Machine-learning estimates, not calculations

Q: What does ML-estimated r2SCAN+rVV10 give for In(101) deposited on Fe2P-structured Pd2Si(0001) (remark: this method has passed no lab check, and failed one on pairs that react)?
A: The work of separation (WoS) is 2.1 J/m².

Q: What does ML-estimated r2SCAN+rVV10 give for Ibam Ba2ZnBi2(011) covered by Fm-3m Al(111) (remark: this method failed a lab check: work of separation)?
A: The work of interfacial separation is 1 J/m².

Q: What does ML-estimated r2SCAN+rVV10 give for Fd-3m Ge(100) covered by I-42d ZnSnSb2(100)?
A: The work of interfacial separation is 1.1 J/m².

Task: estimate the ML-estimated r2SCAN+rVV10 result for Cmc21 Bi2SiO5(110) covered by Pnma IrGe(101) (remark: this method failed a lab check: work of separation).
Answer: work of interfacial separation 1.2 J/m²

Task: estimate the ML-estimated r2SCAN+rVV10 result for Fm-3m Li2O(111) covered by I-4 Zr3Te(110) (remark: this method failed a lab check: work of separation).
Answer: work of interfacial separation 1.4 J/m²

Task: estimate the ML-estimated r2SCAN+rVV10 result for R-3m KErS2(10-14) covered by Im-3m Fe(100) (remark: this method failed a lab check: work of separation).
Answer: work of interfacial separation 1.2 J/m²

Q: What does ML-estimated r2SCAN+rVV10 give for I4/mmm Ba4As2O(001) on Pm-3m KMgF3(110)?
A: The work of interfacial separation is 0.3 J/m².

Task: estimate the ML-estimated r2SCAN+rVV10 result for Pm-3m Sc3InN(110) covered by I4/m Nb5Te4(100).
Answer: work of interfacial separation 1.1 J/m²